Estimated by a model fitted to DFT

Task: estimate the ML-HSE result for I replacing O next to Se replacing O in β-gallium oxide.
Answer: Eb (neutral defects, energy released on pairing) 0.2 eV

Task: estimate the estimated HSE result for Ge replacing Zr next to C at an interstitial site in monoclinic ordered Hf0.5Zr0.5O2 (Pc, no. 7) (modeled as an ordered alloy) (remark: shallow levels aren't counted).
Answer: (+2/0) transition level above the valence band 3.23 eV

Q: What does ML-HSE give for a substitutional Be atom next to a substitutional Ti atom in cubic diamond (carbon)?
A: The Eb (neutral defects, energy released on pairing) is 4.03 eV.

Q: What does surrogate HSE give for Lu replacing Y next to Ni at an interstitial site in C-type yttrium oxide (remark: shallow levels aren't counted)?
A: The (-1/-2) double acceptor level above the valence band is 5.52 eV.

Q: What does ML-estimated HSE give for B on C's site next to interstitial Li in 3C-SiC (F-43m)?
A: The Eb (neutral defects, energy released on pairing) is 2.49 eV.

Task: estimate the estimated HSE result for interstitial Au (Au_i) diffusion in rhombohedral lanthanum aluminate (R-3c, no. 167) (q=-1).
Answer: migration barrier 1.2 eV

Q: What does ML-predicted HSE give for Ti replacing Hf next to W replacing Hf in monoclinic hafnium oxide (remark: shallow levels aren't counted)?
A: The (+2/+1) double donor level above the valence band is 2.9 eV.

Task: estimate the ML-estimated HSE result for As replacing N next to Cl replacing N in h-boron nitride (P6_3/mmc, no. 194) (remark: shallow levels aren't counted).
Answer: (-1/-2) double acceptor level below the conduction band 0.05 eV

Task: estimate the estimated HSE result for I replacing As next to W replacing Al in B3 aluminum arsenide (remark: shallow levels aren't counted).
Answer: (+2/+1) double donor level above the valence band 1.03 eV

Task: estimate the estimated r²SCAN result for interstitial Pd (Pd_i) diffusion in tetragonal zirconia (P4_2/nmc, no. 137) (q=+2).
Answer: migration barrier 2.21 eV

Q: What does surrogate HSE give for F replacing O next to Li at an interstitial site in wurtzite zinc oxide?
A: The Eb (neutral defects, energy released on pairing) is -0.54 eV.

Task: estimate the ML-estimated r²SCAN result for diffusion of O-site Cl via O vacancies in bixbyite indium oxide (Ia-3, no. 206) (q=+1).
Answer: migration barrier 2.6 eV

Q: What does surrogate HSE give for Ca replacing Al next to Li at an interstitial site in α-alumina?
A: The Eb (neutral defects, energy released on pairing) is 7.66 eV.

Q: What does estimated HSE give for In on Sc's site next to N on O's site in cubic Sc2O3 (Ia-3) (remark: shallow levels aren't counted)?
A: The (+4/+2) transition level above the valence band is 1.27 eV.

Task: estimate the estimated HSE result for As replacing Si next to F replacing Si in zinc-blende Si0.5Ge0.5 (modeled as an ordered alloy) (remark: shallow levels aren't counted).
Answer: (+2/+1) double donor level above the valence band 0.43 eV

Task: estimate the estimated r²SCAN result for interstitial Pd (Pd_i) diffusion in zinc-blende boron arsenide (F-43m, no. 216) (q=0).
Answer: migration barrier 1.08 eV

Q: What does ML-estimated HSE give for interstitial Co (Co_i) diffusion in zircon-type hafnium silicate (I4_1/amd, no. 141) (q=+2)?
A: The migration barrier is 0.61 eV.

Task: estimate the ML-predicted HSE result for In replacing Be next to an O monovacancy in wurtzite beryllium oxide.
Answer: Eb (neutral defects, energy released on pairing) 4.08 eV

Task: estimate the ML-estimated HSE result for Cd on Al's site next to Mn on Al's site in wurtzite AlN (P63mc).
Answer: Eb (Cd_Al^0 + Mn_Al^+1 -> (Cd_Al-Mn_Al)^+1, energy released on pairing) 0.97 eV

Task: estimate the ML-predicted HSE result for Ca on Ti's site next to Ga on Ti's site in anatase TiO2 (I41/amd) (remark: shallow levels aren't counted).
Answer: (+1/0) donor level above the valence band 0.79 eV

Q: What does ML-estimated HSE give for C on O's site next to Ga on O's site in alpha-quartz SiO2 (P3221)?
A: The Eb (C_O^0 + Ga_O^0 -> (C_O-Ga_O)^0, energy released on pairing) is 3.29 eV.

Task: estimate the surrogate HSE result for Mg on In's site next to Re on In's site in InGaZnO4 (P2/m) (an ordered alloy).
Answer: Eb (Mg_In^-1 + Re_In^+3 -> (Mg_In-Re_In)^+2, energy released on pairing) 1.09 eV

Q: What does ML-HSE give for a Ga monovacancy next to Na at an interstitial site in wurtzite gallium nitride (P6_3mc, no. 186)?
A: The Eb (Fermi energy at mid-gap, energy released on pairing) is 2.34 eV.

Q: What does estimated HSE give for C replacing F next to Li replacing Ca in cubic CaF2 (calcium fluoride) (Fm-3m, no. 225) (remark: shallow levels aren't counted)?
A: The (+1/0) donor level above the valence band is 4.91 eV.

Q: What does surrogate HSE give for Mo replacing In next to Se replacing P in zinc-blende indium phosphide (F-43m, no. 216)?
A: The Eb (Fermi energy at the conduction band edge, energy released on pairing) is 0.69 eV.

Q: What does ML-estimated r²SCAN give for Sr migration by the vacancy mechanism in GeO2 (P42/mnm) (rutile, on Ge's site, paired with a vacancy of Ge, charge -6)?
A: The migration barrier is 2.65 eV.

Q: What does surrogate HSE give for K replacing W next to O replacing S in 2H-tungsten disulfide (P6_3/mmc, no. 194)?
A: The Eb (K_W^+1 + O_S^0 -> (K_W-O_S)^+1, energy released on pairing) is 1.35 eV.

Task: estimate the estimated HSE result for Cl replacing As next to Te replacing As in zinc-blende gallium arsenide (F-43m, no. 216) (remark: shallow levels aren't counted).
Answer: (+3/+1) transition level above the valence band 0.62 eV

Task: estimate the ML-estimated HSE result for Ti on Zn's site next to a vacancy of Se in zinc-blende ZnSe (F-43m).
Answer: Eb (Ti_Zn^0 + V_Se^+2 -> (Ti_Zn-V_Se)^+2, energy released on pairing) 0.47 eV

Q: What does ML-predicted HSE give for a substitutional Si atom next to a substitutional vanadium atom in diamond-cubic germanium?
A: The Eb (neutral defects, energy released on pairing) is -0.02 eV.

Task: estimate the estimated HSE result for Ni on Si's site next to Pt on Si's site in diamond cubic Si (Fd-3m) (remark: shallow levels aren't counted).
Answer: (0/-1) acceptor level above the valence band 0.8 eV

Task: estimate the estimated r²SCAN result for interstitial Sb (Sb_i) diffusion in bulk 2H-molybdenum disulfide (P6_3/mmc, no. 194) (q=+1).
Answer: migration barrier 0.9 eV